# ML estimates for materials that may not exist (not simulated directly)

[ML-r2SCAN] interface between ScB2 and InGaP2(110): areal energy density of the interface = 0.8 J/m²
[ML-r2SCAN] interface between LaIr2 and AlN(10-10): areal energy density of the interface = 1.9 J/m²
[ML-r2SCAN] interface between InBi and diamond(111): areal energy density of the interface = 3.7 J/m²
[ML-r2SCAN] interface between VAu2 and InP(110): areal energy density of the interface = 0.7 J/m²
[ML-r2SCAN] interface between Nb3Ga and 3C-SiC(110): areal energy density of the interface = 1.7 J/m²
[ML-r2SCAN] interface between Zr2Cu and AlGaN2(0001): areal energy density of the interface = -0.8 J/m²
[ML-r2SCAN] VPd2 on AlSb(110): areal energy density of the interface = -0.3 J/m²
[ML-r2SCAN] interface between AuGa and AlN(10-10): areal energy density of the interface = 1.7 J/m²
[ML-r2SCAN] ScNi on InP(110): areal energy density of the interface = -1.1 J/m²
[ML-r2SCAN] interface between ScRe2 and AlGaAs2(110): areal energy density of the interface = 0.4 J/m²
[ML-r2SCAN] interface between Sc5Si3 and 3C-SiC(100): areal energy density of the interface = 1.8 J/m²
[ML-r2SCAN] interface between Pt2Ge and InAs(100): areal energy density of the interface = 0.5 J/m²
[ML-r2SCAN] interface between Au and InGaAs2(001): areal energy density of the interface = 0.5 J/m²
[ML-r2SCAN] interface between TaPt3 and diamond(100): areal energy density of the interface = 4.5 J/m²
[ML-r2SCAN] Ta3Au on AlGaSb2(001): areal energy density of the interface = 0.9 J/m²
[ML-r2SCAN] interface between NiAl and β-Ga2O3(010): areal energy density of the interface = 0.1 J/m²